Machine-learning estimates, not calculations

Crystal  Functional  Remark  Result
Cu2ZnGeSe4(001) on SiS2(010)  surrogate r2SCAN+rVV10  -  work per unit area to separate the interface into two free surfaces 0.39 J m-2
PtS(101) on TaON(100)  surrogate r2SCAN+rVV10  -  work per unit area to separate the interface into two free surfaces 0.8 J m-2
Li(110) on cubic SrZrO3(100)  surrogate r2SCAN+rVV10  this method failed a lab check: work of separation  work per unit area to separate the interface into two free surfaces 1.08 J m-2
NdGa2(10-12) on Nb3B2(111)  surrogate r2SCAN+rVV10  -  work per unit area to separate the interface into two free surfaces 3.32 J m-2
Ir2Si(100) on Zr3Ge(100)  surrogate r2SCAN+rVV10  -  work per unit area to separate the interface into two free surfaces 5.21 J m-2
WSi2(110) on Rh(111)  surrogate r2SCAN+rVV10  -  work per unit area to separate the interface into two free surfaces 5.37 J m-2
trigonal SiO2(01-11) on KF(100)  surrogate r2SCAN+rVV10  -  work per unit area to separate the interface into two free surfaces 0.41 J m-2
rhombohedral Al2O3(0001) on Li2S(110)  surrogate r2SCAN+rVV10  -  work per unit area to separate the interface into two free surfaces 1.79 J m-2
LuIr2(110) on TiIr3(110)  surrogate r2SCAN+rVV10  -  work per unit area to separate the interface into two free surfaces 5.64 J m-2
TiN(100) on LaRu2(111)  surrogate r2SCAN+rVV10  -  work per unit area to separate the interface into two free surfaces 1.64 J m-2
Ti(0001) on Ti-ended Ti2SnC(0001) (211 MAX structure)  surrogate r2SCAN+rVV10  this method has passed no lab check, and failed one on pairs that react  reversible work per unit area to separate the interface into two free surfaces 4.39 J m-2
CuAl2(110) on Ru(10-11)  surrogate r2SCAN+rVV10  -  work per unit area to separate the interface into two free surfaces 4.99 J m-2